Machine-learning estimates, not calculations

Fm-3m ThSe(100) on P42/mnm SnO2(100) was studied in estimated r2SCAN+rVV10 (remark: this method failed a lab check: work of separation), where its work of separation equals 3.06 J/m².
Within estimated r2SCAN+rVV10, rhombohedral RbIO3(11-20) with a tetragonal CuGaSe2(110) overlayer is found to have a work of separation of 0.5 J/m².
Within estimated r2SCAN+rVV10, cubic TaIr3(100) with a rhombohedral Ti5Al2C3(0001) overlayer is found to have a work of separation of 6.21 J/m².
Within estimated r2SCAN+rVV10, the Zr(0001)/wurtzite-type GaN(11−20) interface (remark: this method failed its lab check) is found to have a work of separation of 3.18 J/m².
Within estimated r2SCAN+rVV10, orthorhombic TiB(101) with a cubic Au(111) overlayer is found to have a work of separation of 4.16 J/m².
Within estimated r2SCAN+rVV10, cubic NiMnSb(110) with a hexagonal La10Si8O3(10-10) overlayer is found to have a work of separation of 1.96 J/m².
cubic NiO(100) with a hexagonal Mg(10-11) overlayer was studied in estimated r2SCAN+rVV10 (remark: this method failed a lab check: work of separation), where its work of separation equals 0.89 J/m².
P-3m1 TiSe2(0001) on R-3m RbLuSe2(10-14) was studied in estimated r2SCAN+rVV10 (remark: this method failed a lab check: work of separation), where its work of separation equals 0.38 J/m².
Within estimated r2SCAN+rVV10, cubic MgAl2O4(100) with a cubic Li(100) overlayer (remark: this method failed a lab check: work of separation) is found to have a work of separation of 1.94 J/m².
Within estimated r2SCAN+rVV10, tetragonal MgTa2O6(100) with a cubic NbN(100) overlayer (remark: this method failed a lab check: work of separation) is found to have a work of separation of 1.54 J/m².
orthorhombic CaSO4(010) with a monoclinic TaON(100) overlayer was studied in estimated r2SCAN+rVV10, where its work of separation equals 1.04 J/m².
tetragonal In(001) with a cubic LiZn(110) overlayer was studied in estimated r2SCAN+rVV10, where its work of separation equals 1.52 J/m².